Machine-learning estimates, not calculations

4H-SiC (space group P63mc), Al on C's site next to N on C's site by surrogate hybrid DFT (HSE06) -> binding energy (energy cost of separating the pair) for EF at midgap 0.74 eV
monoclinic HfO₂ (space group P2₁/c), diffusion of the N_{O}-V_{O} complex, charge state -1 by surrogate DFT (r2SCAN) -> migration barrier 3.2 eV